Estimated by a model fitted to DFT

compound & theory & remark & work of separation [J/m²] \\
\hline
tetragonal Fe₂B(101) grown on β-Mo₂N(100) & estimated r2SCAN+rVV10 & - & 3.81 \\
CuAu(101)/Al₂O₃(112̄0) (corundum structure) interface & estimated r2SCAN+rVV10 & this method failed a lab check: a work of adhesion's change between two substrates & 1.23 \\
cubic TbHg(111) grown on hexagonal Ti(101̄1) & estimated r2SCAN+rVV10 & - & 2.99 \\
hcp Tl(0001) grown on tetragonal Y₂BiO₂(001) & estimated r2SCAN+rVV10 & - & 1.72 \\
trigonal Ti₂O(011̄1) grown on L21 Co₂MnGe(100) & estimated r2SCAN+rVV10 & - & 3.97 \\
cubic Ca(111) grown on orthorhombic ZrTe₅(010) & estimated r2SCAN+rVV10 & - & 1.94 \\
orthorhombic MoP₂(021) grown on rhombohedral Ca₂PI(101̄4) & estimated r2SCAN+rVV10 & this method failed a lab check: work of separation & 0.79 \\
cubic SrO(100) grown on tetragonal PtS(001) & estimated r2SCAN+rVV10 & - & 0.52 \\
TiN(001)/Sr-terminated SrMoO₃(001) (cubic perovskite type) interface & estimated r2SCAN+rVV10 & this method has passed no lab check, and failed one on pairs that react & 0.91 \\
tetragonal Nb₄O₅(100) grown on tetragonal YSi₂(001) & estimated r2SCAN+rVV10 & - & 2.79 \\
face-centered cubic Ag(111) grown on cubic SrTe(100) & estimated r2SCAN+rVV10 & this method failed a lab check: work of separation & 0.75 \\
CoAl(110)/Ta-terminated TaB₂(0001) (aluminium diboride type) interface & estimated r2SCAN+rVV10 & this method has passed no lab check, and failed one on pairs that react & 4.95 \\
hexagonal NbSe₂(0001) grown on B2 TbMg(111) & estimated r2SCAN+rVV10 & - & 2.47 \\
orthorhombic VB(010) grown on β-Mo₂N(100) & estimated r2SCAN+rVV10 & - & 4.98 \\
Ga(010) on HfO2(101) (tetragonal zirconia structure) & estimated r2SCAN+rVV10 & this method failed a lab check: a work of adhesion's change between two substrates & 0.75 \\
cubic CoAl(110) grown on rhombohedral TlErS₂(0001) & estimated r2SCAN+rVV10 & this method failed a lab check: work of separation & 0.66 \\